# Surrogate-model predictions for known or invented materials (not first-principles results)

Formula, Theory, Remark, Work of separation (WoS) [J/m2]
strontium(111)/rock salt-type sodium chloride (001) interface, ML-r2SCAN+rVV10, this method failed a lab check, 0.23